At the ML-DFT-HSE06 level, the Ge_P defect in orthorhombic ruthenium diphosphide in Pnnm (remark: further charges may be stable) shows an ε(0/-) − E_v of 0.26 eV.
According to ML-r2SCAN+rVV10 with HSE06 band edges, the As_S defect in rhombohedral Dy1 K1 S2 in R-3m (remark: further charges may be stable; 4f levels left out) has an ε(0/-) − E_v of 1.36 eV.
At the ML-r2SCAN+rVV10 with HSE06 band edges level, Al on Mg's site in Mg9Sc6HgTe15Se4 in Cmcm (remark: further charges may be stable) shows an ε(0/-) − E_v of 1.47 eV.
At the ML-r2SCAN with HSE06 band edges level, the C_N defect in orthorhombic Ba5 N6 Si2 in P2_12_12_1 (remark: further charges may be stable) shows an ε(0/-) − E_v of 1.39 eV.
At the ML-DFT-HSE06 level, the C_O defect in monoclinic scandium(III) oxide in C2/m (remark: further charges may be stable) shows an ε(0/-) − E_v of 2.69 eV.
According to ML-DD-RSH-CAM, Se vacancy in RbAcTiSe4 in P21/m (remark: further charges may be stable) has an ε(0/-) − E_v of 3.18 eV.
According to ML-r2SCAN with HSE06 band edges, K on Ba's site in BaAl2O(BO3)2 in R32 (remark: further charges may be stable) has an ε(0/-) − E_v of 1.50 eV.
At the ML-DFT-HSE06 level, P on Lu's site in Lu3AlP4 in P-43m (remark: further charges may be stable) shows an ε(0/-) − E_v of 1.31 eV.
At the ML-DFT-HSE06 level, the Na_Pt defect in orthorhombic Li2 O6 Pt1 Te1 in Pnn2 (remark: further charges may be stable) shows an ε(0/-) − E_v of 0.74 eV.
According to ML-DFT-HSE06, the V_Mg defect in rhombohedral Mg1 S1 Te1 Zn1 in R3m (remark: further charges may be stable) has an ε(0/-) − E_v of 0.34 eV.
At the ML-DD-RSH-CAM level, the O_i defect in orthorhombic O6 Sb1 Sr2 V1 in Cmc2_1 (remark: further charges may be stable) shows an ε(0/-) − E_v of 2.68 eV.
At the ML-r2SCAN with HSE06 band edges level, the Fe_Sb defect in trigonal O6 Sb1 Sr1 Ta1 in P-31c (remark: further charges may be stable) shows an ε(0/-) − E_v of 2.48 eV.